Properties predicted by machine learning for materials that may not exist (not first-principles results)

Compound, Symmetry, Functional, Remark, Result
amorphous Ta25.1Si4.1O70.8, -, ML-r²SCAN, a learned potential made the glass, static relative permittivity 15.6
Rb3Al2Bi3, "Cmcm, orthorhombic", ML-r2SCAN+rVV10, -, K_0 19.1 GPa